None of the values below was calculated or measured; each is a machine-learned estimate of what the named method would yield. Some random noise has been added.

For the defect-pair binding energy (all species neutral, positive for attraction) of a complex of the H_Te substitutional defect and the Sn-on-Zn substitution at nearest-neighbour separation in ZnTe (F-43m), ML-HSE06 yields 2.62 eV.
We consider a complex of an interstitial Fe atom and Ag substituting for Si at nearest-neighbour separation in silicon, for which the ML-HSE06 complex binding energy (sum of the two neutral formation energies minus that of the neutral pair) is 1.2 eV.
Method: ML-r2SCAN+rVV10; property: relaxed separation work (lower of the values for leaving the impurity on the film or on the substrate); structure: the Au(001)/MoB2(10-14) (rhombohedral MoB2 structure) stack with 1.1e15 atoms/cm² of H between the layers (remark: this method has passed no lab check, and failed one on pairs that react); value: about 1.00 J/m².
The ML-r2SCAN segregation energy per atom (most stable interface position minus a position inside the semiconductor) for interstitial Co located at the Ge(110)/Sb (arsenic type) boundary (remark: an idealized interface) is -1.43 eV.
[ML-HSE06] The defect binding energy (pair and separate parts all uncharged, positive means bound) for an extra Mo atom between lattice sites next to Cu on the Ge sublattice in Ge (Fd-3m) is 2.1 eV.
Next is Ni at a site normally held by Si and Ta at an interstitial site on neighbouring sites in silicon, where ML-HSE06 puts the neutral-pair binding energy at 2.67 eV.
The pair stabilization energy (energy saved by combining two neutral defects into a neutral complex) for In substituting for Ge with substitutional Hf as its nearest neighbour in germanium, according to ML-HSE06, is about -0.3 eV.
Q: What is the ML-r2SCAN+rVV10 relaxed work of adhesion for Ag(111) bonded to rutile-type OsO2(101) with B at a coverage of 0.62 ML in between (remark: this method has passed no lab check, and failed one on pairs that react)? A: 0.90 J/m².
What does ML-r2SCAN give for the bulk-to-interface transfer energy (dopant energy at the best interface site minus that in the semiconductor) of an extra Ag atom between lattice sites in the interfacial region of TiAl/Si(111) (remark: an idealized interface)? -1.2 eV.
For the complex binding energy (sum of the two neutral formation energies minus that of the neutral pair) of a pair of adjacent defects in WS2 (P63/mmc) comprising the Zr_i defect and a single Bi atom replacing W, ML-HSE06 yields 2.08 eV.
What does ML-r2SCAN give for the dopant segregation energy (positive if the dopant prefers the semiconductor interior to every interface site) of a single Te atom replacing Si where TiRh3 (relaxed from COD 1537861) meets Si(001) (remark: an idealized interface)? about -1.7 eV.
Note on the Ti-on-Sn substitution as a nearest neighbour of interstitial Mo in SnO2: pairing energy (isolated neutral defects minus neutral pair, positive if bound) with ML-HSE06 is about 1.0 eV.
Within ML-HSE06, the pair stabilization energy (energy saved by combining two neutral defects into a neutral complex) for a single Mn interstitial and interstitial Mn on neighbouring sites in ZnO comes to 2.16 eV.
[ML-HSE06] The trapping energy (energy released when the neutral cluster binds one more neutral interstitial) for the P2V complex in silicon with an extra Hf atom between lattice sites attached is 3.4 eV.
Turning to a film of Cr(110) on YAlO3(001) (orthorhombic perovskite structure) with H at a coverage of 0.75 ML at the interface (remark: not checked against measurements), the ML-r2SCAN relaxed work of adhesion amounts to about 1.4 J/m².
The ML-r2SCAN number for the work of separation (relaxed separated slabs minus the joined interface, per unit area, with the impurity on its preferred side) of the Cu3Au(111)-on-rutile-type IrO2(110) interface carrying a sheet density of 5.0e14 Cl atoms per cm² (remark: not checked against measurements) is about 0.53 J/m2.
According to ML-HSE06, the interstitial trapping energy (energy before capture minus energy after, neutral charge states throughout) for silicon containing an extra S atom between lattice sites attached to the vacancy-centred MgV cluster equals 4.5 eV.
